Calculated results with some random noise added

Calculations on aluminum substituting for scandium paired with a vacancy on the scandium site in bixbyite Sc2O3 with approximate HSE06 (remark: the host may rearrange around Al_Sc–v_Sc(+1)) yield a ε(+1/0) − E_V of 1.21 eV.
Calculations on the nearest-neighbour pair of the P_Si substitutional defect and As substituting for Si in 4H-SiC with approximate HSE06 yield a binding energy (positive if they attract) (between neutral defects) of 0.22 eV.
With approximate r2SCAN, we obtain for Ar interstitial, q = 0 in CaF2 in Fm-3m (fluorite-type) an activation energy for migration (in all three dimensions) of 1.22 eV.
With approximate HSE06, we obtain for the Ga vacancy beside a F_N substitution in wurtzite GaN a neutral complex dissociation energy of 5.2 eV.
With approximate r2SCAN, we obtain for Pd_int [0] in BN (hexagonal) an activation energy for migration (within the (0 0 1) plane) of 0.08 eV.
Calculations on a C atom occupying an O site in HfZrO4 in Pc (an ordered alloy) with approximate HSE06 (remark: the host may rearrange around C_O(+6); C_O(+6) may not be converged; the host may rearrange around C_O(+4)) yield a +6/+4 charge-state transition energy above the VBM of 1.88 eV.
Calculations on vacancy-mediated Cl diffusion in Ga2O3 in C2/m (β-phase, on O's site, paired with a vacancy of O, charge +1) with approximate r2SCAN yield a migration barrier (along [0 1 0]) of 3.8 eV.
With approximate HSE06, we obtain for N on O's site next to interstitial H in alpha-quartz SiO2 in P3221 a transition level below conduction band (+1/0) of 6.79 eV.
With approximate r2SCAN, we obtain for Ar on interstitial sites [0] in ZnSe in F-43m (zinc-blende) a migration barrier (in all three dimensions) of 0.28 eV.
With approximate HSE06, we obtain for the N_Se-Nb_W complex in 2H-WSe2 a binding energy (positive if they attract) (Fermi level at the conduction band's bottom) of -0.64 eV.
With approximate HSE06, we obtain for Na interstitial in charge state +1 in Al2O3 in R-3c (corundum) a migration barrier (within the (0 0 1) plane) of 2.66 eV.
With approximate HSE06, we obtain for the Ti_Si-V_Si pair in beta-Si3N4 in P63/m (remark: Ti_Si–v_Si(0) can rearrange into a lower defect; the host may rearrange around Ti_Si–v_Si(0); the host may rearrange around Ti_Si–v_Si(-1); Ti_Si–v_Si can rearrange into a lower defect) a 0/-1 charge-state transition energy above the VBM of 1.56 eV.